Properties predicted by machine learning for materials that may not exist (not simulated directly)

CuAu-ordered CuAlS2, V(S), Δμ at the growth limit of lowest defect ΔH_f | ML-r2SCAN with HSE06 band edges (remark: further charges may be stable) | formation energy with Fermi level at valence band top (charge -1): 4.01 eV
Mg2ZrNiAg3 (P-1, #2) | ML-r²SCAN | interband ε2 (0.5 eV): 77
P63/mmc BN(0001) on P63/mmc Ta2GaC(0001) | ML-r2SCAN+rVV10 | shortest distance across: 2.29 Å
Co2PtAl3 (P4/mmm, #123) | ML-r²SCAN | Debye temperature: 487 K